Machine-learning estimates, not calculations

With ML-predicted r2SCAN+rVV10, we obtain for Pnma Mg2SiO4(101) on Fd-3m MgAl2O4(100) a work of separation (WoS) of 2.4 J/m².
With ML-predicted r2SCAN+rVV10, we obtain for Fm-3m Cu(110) on Fm-3m SrSe(100) (remark: this method failed a lab check: work of separation) a work of separation (WoS) of 1 J/m².
With ML-predicted r2SCAN+rVV10, we obtain for Pm-3m VTc(111) on P63/mmc BN(0001) (remark: this method failed a lab check: work of separation) a work of separation (WoS) of 0.7 J/m².
Calculations on the NbAu2(10-10) [P6/mmm]/NbAs(103) [I41md] interface with ML-predicted r2SCAN+rVV10 yield a work of separation (WoS) of 3.6 J/m².
Calculations on the NiB(110) [Cmcm]/Co(10-11) [P63/mmc] interface with ML-predicted r2SCAN+rVV10 yield a work of separation (WoS) of 3.9 J/m².
Calculations on Fm-3m Rh(110) on P-3m1 MgBr2(0001) with ML-predicted r2SCAN+rVV10 (remark: this method failed a lab check: work of separation) yield a work of separation (WoS) of 0.5 J/m².
With ML-predicted r2SCAN+rVV10, we obtain for the Mo3Ge(110) [Pm-3n]/Cu2CdSiTe4(110) [I-42m] interface (remark: this method failed a lab check: work of separation) a work of separation (WoS) of 2.7 J/m².
With ML-predicted r2SCAN+rVV10, we obtain for the Pd3B(001) [Pnma]/Th3Sb4(110) [I-43d] interface (remark: this method failed a lab check: work of separation) a work of separation (WoS) of 2.3 J/m².
Calculations on the Nb5B6(010) [Cmmm]/Ca2Ta2O7(100) [Fd-3m] interface with ML-predicted r2SCAN+rVV10 (remark: this method failed a lab check: work of separation) yield a work of separation (WoS) of 1.2 J/m².
With ML-predicted r2SCAN+rVV10, we obtain for I4/mmm MoSi2(101) on P63/mmc Sr(10-10) a work of separation (WoS) of 2.1 J/m².
With ML-predicted r2SCAN+rVV10, we obtain for the Al(100) [Fm-3m]/NiS(02-21) [R3m] interface a work of separation (WoS) of 2 J/m².
Calculations on the Pd2Ge(10-10) [P-62m]/ScNbO4(11-1) [P2/c] interface with ML-predicted r2SCAN+rVV10 (remark: this method failed a lab check: work of separation) yield a work of separation (WoS) of 0.9 J/m².
Calculations on the Sc5Si3(0001) [P63/mcm]/TbMg(110) [Pm-3m] interface with ML-predicted r2SCAN+rVV10 yield a work of separation (WoS) of 1.8 J/m².
With ML-predicted r2SCAN+rVV10, we obtain for the Ru(10-11) [P63/mmc]/PdSi(111) [Pnma] interface a work of separation (WoS) of 4.5 J/m².
With ML-predicted r2SCAN+rVV10, we obtain for the Nb(110)/Zr-terminated orthorhombic perovskite-type SrZrO3(010) interface (remark: this method failed a lab check: a work of adhesion's change between two substrates) an interfacial cleavage energy of 1.8 J/m².
With ML-predicted r2SCAN+rVV10, we obtain for the Fe(100) [Im-3m]/Pd3Te2(010) [Cmcm] interface a work of separation (WoS) of 3.2 J/m².